Calculated results with some random noise added

Q: What does approximate r2SCAN give for substitutional Mg on the Mo sublattice diffusing with a Mo vacancy in bcc Mo?
A: The migration barrier (in all three dimensions) is 1.34 eV.

Task: estimate the approximate HSE06 result for a complex of a single Al atom replacing Ga and the Be_Ga substitutional defect at nearest-neighbour separation in wurtzite GaN.
Answer: 0/-1 ionization level above the VBM 0.28 eV